Approximate values from a learned model:

ML-r2SCAN+rVV10 predicts that Sr5SnSb2 (Pnma) has a gap slope with pressure of -40 meV/GPa. ML-r2SCAN+rVV10 gives RaSrTe2 (R-3m) an electron mass (in the ab plane) of 0.37 m_e. ML-r2SCAN+rVV10 gives EuCuSi2 (Cmcm) a density of 6.33 g/cm³. ML-r²SCAN predicts that CaMgAgGa2 (Imm2) has a Debye temperature of 275 K.